Machine-learning estimates, not calculations

Calculations on cubic PrMg2(110) on tetragonal Hf3Ge2(110) with ML-predicted r2SCAN+rVV10 yield an interface separation energy of 2.75 J m-2.
With ML-predicted r2SCAN+rVV10, we obtain for tetragonal Rb2HgO2(001) on rhombohedral Ba2BiSbO6(10-14) an interface separation energy of 0.29 J m-2.
Calculations on hexagonal cadmium(0001) on cubic holmium arsenide (100) with ML-predicted r2SCAN+rVV10 yield an interface separation energy of 0.91 J m-2.
Calculations on I4/mmm Ba2ZnN2(110) on C2/c Ta2O5(100) with ML-predicted r2SCAN+rVV10 yield an interface separation energy of 1.18 J m-2.
With ML-predicted r2SCAN+rVV10, we obtain for cubic PrMg(110) on cubic rubidium hexachloroplatinate (110) (remark: this method failed a lab check: work of separation) an interface separation energy of 1.92 J m-2.
With ML-predicted r2SCAN+rVV10, we obtain for P42/mnm CrO2(101) on P21/c HfO2(10-1) (remark: this method failed a lab check: work of separation) an interface separation energy of 2.14 J m-2.
With ML-predicted r2SCAN+rVV10, we obtain for hexagonal Ti2GaN(0001) on cubic PaAs(100) an interface separation energy of 3.21 J m-2.
Calculations on rhombohedral Bi3Se4(0001) on trigonal SrMg2As2(0001) with ML-predicted r2SCAN+rVV10 (remark: this method failed a lab check: work of separation) yield an interface separation energy of 0.59 J m-2.
Calculations on hexagonal ThIr5(0001) on cubic gold(111) with ML-predicted r2SCAN+rVV10 yield an interface separation energy of 3.22 J m-2.
Calculations on TiAl(101) on SrVO3(110) (cubic perovskite structure) with ML-predicted r2SCAN+rVV10 (remark: this method has passed no lab check, and failed one on pairs that react) yield a work of interfacial separation per unit area of 2.34 J m-2.
With ML-predicted r2SCAN+rVV10, we obtain for Fm-3m Co2FeGa(111) on Pnma IrSi(011) an interface separation energy of 4.07 J m-2.
With ML-predicted r2SCAN+rVV10, we obtain for tetragonal iridium oxide (100) on cubic zinc rhodium oxide (110) (remark: this method failed a lab check: work of separation) an interface separation energy of 2.62 J m-2.
Calculations on orthorhombic hafnium pentatelluride (021) on cubic rhodium silicide (110) with ML-predicted r2SCAN+rVV10 yield an interface separation energy of 0.97 J m-2.
With ML-predicted r2SCAN+rVV10, we obtain for orthorhombic potassium triselenide (010) on tetragonal tungsten trioxide (001) an interface separation energy of 0.55 J m-2.
Calculations on Fd-3m PrMg2(111) on Fm-3m Ag(111) with ML-predicted r2SCAN+rVV10 yield an interface separation energy of 1.89 J m-2.
With ML-predicted r2SCAN+rVV10, we obtain for cubic rubidium telluride (110) on tetragonal copper indium diselenide (110) an interface separation energy of 0.59 J m-2.
Calculations on orthorhombic cesium sulfide (100) on tetragonal calcium peroxide (001) with ML-predicted r2SCAN+rVV10 yield an interface separation energy of 0.39 J m-2.
With ML-predicted r2SCAN+rVV10, we obtain for cubic LaPd3(110) on cubic silver bromide (100) (remark: this method failed a lab check: work of separation) an interface separation energy of 1.68 J m-2.
With ML-predicted r2SCAN+rVV10, we obtain for P42/mnm MoO2(100) on P4/nmm ThOSe(001) (remark: this method failed a lab check: work of separation) an interface separation energy of 0.3 J m-2.
With ML-predicted r2SCAN+rVV10, we obtain for tetragonal Nb3B2(100) on orthorhombic calcium chloride (010) (remark: this method failed a lab check: work of separation) an interface separation energy of 1.27 J m-2.
Calculations on cubic SrPd2(111) on cubic zirconium carbide (100) with ML-predicted r2SCAN+rVV10 yield an interface separation energy of 1.89 J m-2.
Calculations on hexagonal magnesium(10-11) on tetragonal indium(110) with ML-predicted r2SCAN+rVV10 yield an interface separation energy of 1.26 J m-2.
Calculations on hexagonal yttrium disilicide (10-10) on tetragonal tungsten disilicide (001) with ML-predicted r2SCAN+rVV10 yield an interface separation energy of 2.28 J m-2.
Calculations on NiAl(110) on Li3PO4(010) (lithiophosphate structure) with ML-predicted r2SCAN+rVV10 (remark: this method failed a lab check: a work of adhesion's change between two substrates) yield a work of interfacial separation per unit area of 0.58 J m-2.
With ML-predicted r2SCAN+rVV10, we obtain for indium monoselenide (0001) (P-6m2) on tetragonal Sr4P2O(001) an interface separation energy of 0.45 J m-2.
With ML-predicted r2SCAN+rVV10, we obtain for orthorhombic ZrGeTe4(010) on trigonal magnesium iodide (0001) an interface separation energy of 0.15 J m-2.
Calculations on cubic zinc selenide (110) on rhombohedral sodium lutetium sulfide (10-14) with ML-predicted r2SCAN+rVV10 yield an interface separation energy of 0.54 J m-2.
Calculations on trigonal Zr5Te6(11-20) on tetragonal Nb3Si2(100) with ML-predicted r2SCAN+rVV10 yield an interface separation energy of 3.27 J m-2.
Calculations on rhombohedral KPrS2(0001) on hexagonal cadmium selenide (0001)A with ML-predicted r2SCAN+rVV10 yield an interface separation energy of 0.36 J m-2.
Calculations on Pb(001) on N-ended Ta2N(0001) (ε-Fe2N structure) with ML-predicted r2SCAN+rVV10 (remark: this method has passed no lab check, and failed one on pairs that react) yield a work of interfacial separation per unit area of 0.8 J m-2.
Calculations on cubic Ti3InN(100) on cubic scandium trialuminide (100) with ML-predicted r2SCAN+rVV10 yield an interface separation energy of 3.76 J m-2.
With ML-predicted r2SCAN+rVV10, we obtain for hexagonal Pt2B(10-10) on cubic Co2MnSi(111) an interface separation energy of 4.13 J m-2.